Machine-learning estimates, not calculations

Sn(101)/MgTe(10-10); ML-r²SCAN+rVV10 (remark: this method failed a lab check: work of separation); interfacial work of separation 0.47 J m⁻²
RhTe(10-10)/Ru5Si3(110); ML-r²SCAN+rVV10; interfacial work of separation 2.62 J m⁻²
AlTi4N3(0001)/Cr2O3(01-12); ML-r²SCAN+rVV10 (remark: this method failed a lab check: work of separation); interfacial work of separation 4.54 J m⁻²
WP2(010)/Ba4As2O(101); ML-r²SCAN+rVV10 (remark: this method failed a lab check: work of separation); interfacial work of separation 1.04 J m⁻²
Pm-3m ZrIr3(111) on Pm-3n Cr3Si(111); ML-r²SCAN+rVV10; interfacial work of separation 5.01 J m⁻²
cubic ZrO2(111)/KMgF3(110); ML-r²SCAN+rVV10; interfacial work of separation 0.85 J m⁻²
Ti3B4(001)/CaCO3(0001); ML-r²SCAN+rVV10 (remark: this method failed a lab check: work of separation); interfacial work of separation 1.07 J m⁻²
NbIr(101)/RbErO2(0001); ML-r²SCAN+rVV10 (remark: this method failed a lab check: work of separation); interfacial work of separation 0.36 J m⁻²
tetragonal YSi2(001)/SrSnO3(010); ML-r²SCAN+rVV10 (remark: this method failed a lab check: work of separation); interfacial work of separation 2.13 J m⁻²
ThNi2(10-11)/TiN(100); ML-r²SCAN+rVV10; interfacial work of separation 1.9 J m⁻²
Ce(111) deposited on zircon-structured HfSiO4(101); ML-r²SCAN+rVV10 (remark: this method failed a lab check: a work of adhesion's change between two substrates); interfacial work of separation 2.08 J m⁻²
PtSe2(0001)/IrSi(101); ML-r²SCAN+rVV10; interfacial work of separation 0.77 J m⁻²
Pm-3m ScPd3(110) on Pm-3m VIr3(110); ML-r²SCAN+rVV10; interfacial work of separation 5.6 J m⁻²
WC(11-20)/Bi2GeTe4(0001); ML-r²SCAN+rVV10 (remark: this method failed a lab check: work of separation); interfacial work of separation 1.26 J m⁻²
NiSb2(010)/FePt(101); ML-r²SCAN+rVV10; interfacial work of separation 1.9 J m⁻²
Pm-3n Nb3Te(100) on Fm-3m Cs2TeBr6(100); ML-r²SCAN+rVV10 (remark: this method failed a lab check: work of separation); interfacial work of separation 0.55 J m⁻²
Cu(001) deposited on fluorite-structured CoSi2(111); ML-r²SCAN+rVV10 (remark: this method has passed no lab check, and failed one on pairs that react); interfacial work of separation 3.27 J m⁻²
LaH2(110)/Ni3Ge(110); ML-r²SCAN+rVV10; interfacial work of separation 2.52 J m⁻²
Co2MnGa(110)/CaIn2P2(10-10); ML-r²SCAN+rVV10 (remark: this method failed a lab check: work of separation); interfacial work of separation 1.65 J m⁻²
I-42d CuAlTe2(110) on R3m GeTe(11-20); ML-r²SCAN+rVV10; interfacial work of separation 0.75 J m⁻²
Pm-3m ThTe(111) on P21/c MoO2(100); ML-r²SCAN+rVV10; interfacial work of separation 2.78 J m⁻²
Cs2PtCl6(110)/ScAlO3(100); ML-r²SCAN+rVV10; interfacial work of separation 0.45 J m⁻²
Fe(100)/CaF2(111); ML-r²SCAN+rVV10 (remark: this method failed a lab check: work of separation); interfacial work of separation 0.49 J m⁻²
Pm-3n Nb3Sn(100) on Fm-3m RbCl(100); ML-r²SCAN+rVV10 (remark: this method failed a lab check: work of separation); interfacial work of separation 0.47 J m⁻²
FeNi3(111)/Li3P(0001); ML-r²SCAN+rVV10 (remark: this method failed a lab check: work of separation); interfacial work of separation 1.52 J m⁻²
P63/mcm Y5Si3(10-10) on P-3m1 SrZn2As2(10-11); ML-r²SCAN+rVV10 (remark: this method failed a lab check: work of separation); interfacial work of separation 1.72 J m⁻²
Na(111)/In(101); ML-r²SCAN+rVV10; interfacial work of separation 0.88 J m⁻²
R-3m RbHoO2(0001) on I41/amd LuVO4(100); ML-r²SCAN+rVV10; interfacial work of separation 0.41 J m⁻²
PtGe(001)/ZrGe(110); ML-r²SCAN+rVV10; interfacial work of separation 2.19 J m⁻²
AlInP2(100) [zincblende (110)]/Ag5SbS4(010); ML-r²SCAN+rVV10; interfacial work of separation 0.9 J m⁻²
Ac(111)/VN(100); ML-r²SCAN+rVV10; interfacial work of separation 1.87 J m⁻²
R3m GeTe(11-20) on Fm-3m Cs2ZrCl6(100); ML-r²SCAN+rVV10; interfacial work of separation 0.16 J m⁻²